monoclinic Ag2ZnSiSe3S [Cm] by ML-r²SCAN+rVV10 → valence-band hole effective mass 0.81 m0
triclinic Ti3B20O6N20 [P1] by ML-DFT (r2SCAN) → valence-band hole effective mass 1.55 m0